# Machine-learning estimates for known or invented materials (not calculations)

Task: estimate the ML-r2SCAN+rVV10 result for SrScBiS4 in P2/m, #10.
Answer: frequency of the highest longitudinal optical (LO) mode at the Γ point 347 cm-1

Q: What does ML-r2SCAN+U give for RbCeO2 in P21/c, #14?
A: The frequency of the highest longitudinal optical (LO) mode at the Γ point is 525 cm-1.

Task: estimate the ML-r2SCAN result for Gd5N4(SeN3)2Br3 in C2/m.
Answer: frequency of the highest longitudinal optical (LO) mode at the Γ point 1342 cm-1

Q: What does ML-r2SCAN+rVV10 give for Mg3Se2Te in Cc?
A: The frequency of the highest longitudinal optical (LO) mode at the Γ point is 331 cm-1.

Q: What does ML-r2SCAN give for MgZnCr4S8 in R3m, #160?
A: The frequency of the highest longitudinal optical (LO) mode at the Γ point is 409 cm-1.

Task: estimate the ML-r2SCAN+rVV10 result for MnGa2TeSe3 in P1, #1.
Answer: frequency of the highest longitudinal optical (LO) mode at the Γ point 266 cm-1

Q: What does ML-r2SCAN give for BaLa2MnTe5 in I4/mcm, #140?
A: The frequency of the highest longitudinal optical (LO) mode at the Γ point is 222 cm-1.

Task: estimate the ML-r2SCAN+rVV10 result for CsAg3Se2 in C2/m.
Answer: frequency of the highest longitudinal optical (LO) mode at the Γ point 181 cm-1